Ti4Sr3BaO12 (I4mm), In_Ti
functional: an ML model of the study of a defect (r²SCAN, against HSE06's band edges, with one trapped carrier's self-interaction removed)
remark: further charges may be stable
defect formation energy for a midgap Fermi level, minimized over the allowed atomic chemical potentials: 0.1 eV

GaAl3N4 (I-42m), interstitial H
functional: an ML model of the study of a defect (r²SCAN, against HSE06's band edges)
remark: further charges may be stable
defect formation energy for a midgap Fermi level, minimized over the allowed atomic chemical potentials: 2.1 eV